| crystal | space group | system | functional | remark | result |
|---|---|---|---|---|---|
| tetragonal Ca₂Pd₇ZnP₃ | No. 119 | neutral vacant Zn site (Va_Zn), Zn-rich limit | ML-r²SCAN | - | energy of formation 2.35 eV |
| tetragonal AlSb₃ | No. 139 | (110) facet | ML-RPBE | - | DFT-RPBE OH adsorption energy -0.41 eV |
| rhombohedral Nd₂Co₃Ga | No. 166 | - | ML-r²SCAN | - | rigidity modulus 32.6 GPa |
| trigonal GaAlVF₆ | No. 149 | - | ML-HSE | - | predicted VBM–CBM gap 3.68 eV |
| tetragonal Cs₂TlMg₂Cl₇ | No. 139 | - | ML-r²SCAN+rVV10 | - | conduction-band effective mass 0.80 m0 |
| Fm-3m BaF2(110) on F-43m LiAlGe(110) | - | - | ML-r²SCAN+rVV10 with HSE06 band edges | - | VBO (BaF₂ relative to LiAlGe) -6.78 eV |
| cubic GeAs₄Te₈ | No. 216 | - | ML-r²SCAN | - | ion-clamped dielectric constant (r²SCAN) 20.7 |
| beta-strontium monoaluminate | No. 173 | substitutional Mg impurity at the Al site (Mg_Al) | ML-r²SCAN with HSE06 band edges | further charges may be stable | E(0/1-) - E_VBM 1.67 eV |
| AlGaSb (Al fraction 0.875)/In₀.₃₇₅Al₀.₆₂₅As₀.₇₅Sb₀.₂₅ heterojunction grown on GaSb(001) | - | - | ML-HSE06 + spin-orbit coupling | this method failed a lab check | CBO (In₀.₃₇₅Al₀.₆₂₅As₀.₇₅Sb₀.₂₅ relative to Al₀.₈₇₅Ga₀.₁₂₅Sb) -0.59 eV |
| InAsP (P fraction 0.3125)/AlAsSb (Sb fraction 0.625) heterojunction grown on GaSb(110) | - | - | ML-HSE06 + spin-orbit coupling | this method failed a lab check | VBO (InAs₀.₆₈₇₅P₀.₃₁₂₅ relative to AlAs₀.₃₇₅Sb₀.₆₂₅) -0.17 eV |
| tetragonal HgCdI₄ (cadmium tetraiodomercurate(II)) | No. 110 | temperature: 300 | ML-r²SCAN | - | average LTC at room temperature excluding isotope scattering, from r2SCAN Boltzmann transport calculations 0.240 W m⁻¹ K⁻¹ |
| ThHfZr2TeS11 | Pm | - | ML-r²SCAN+rVV10 | - | bulk modulus B0 36.2 GPa |